Approximate values: calculated results with some random noise added.

Using approximate r²SCAN+rVV10 with HSE06 band edges, we find that the conduction offset (film less substrate) for I4/mmm Bi2O2Te(112) on Cmce Ba2PdF6(111) is about -1.00 eV.
For the conduction offset (film less substrate) for AlN(10-10)/Ce2N2Se(01-11), the approximate r²SCAN+rVV10 with HSE06 band edges value is 1.8 eV.
Approximate r²SCAN+rVV10 with HSE06 band edges puts the conduction offset (film less substrate) for SnF3(100)/PbSe(100) at 0.2 eV.
Going by approximate r²SCAN+rVV10 with HSE06 band edges, the conduction offset (film less substrate) for F-43m InSb(110) on Cc Cu2SnS3(010) should be about -0.4 eV.
Applied to ZnO(11-20)/Ag2ZnSnS4(001), approximate r²SCAN+rVV10 with HSE06 band edges gives the conduction offset (film less substrate) as 1.5 eV.
We report the approximate r²SCAN+rVV10 with HSE06 band edges conduction offset (film less substrate) for Fd-3m Si(100) on I-4 Cu2ZnGeTe4(001) as about 0.43 eV.
Q: What is the approximate r²SCAN+rVV10 with HSE06 band edges conduction offset (film less substrate) for P-3m1 BaMg2As2(0001) on I4/mmm Sr2ZnN2(001)? A: 0.21 eV.
With the approximate r²SCAN+rVV10 with HSE06 band edges functional, the conduction offset (film less substrate) for BaGeF6(10-10)/Zr3GeO8(001) works out to 0.1 eV.
